| crystal | space group | functional | mean polar LO phonon energy [meV] |
|---|---|---|---|
| ScLiGe₂O₆ | No. 15 | ML-r2SCAN meta-GGA | 74.2 |
| BaTi4(PO4)6 | R-3 | ML-r2SCAN meta-GGA | 76.0 |
| Fe₂Ba₂Te₅ | No. 155 | ML-r2SCAN meta-GGA | 12.5 |
| WSmO₄Cl | No. 12 | ML-r2SCAN meta-GGA | 45.0 |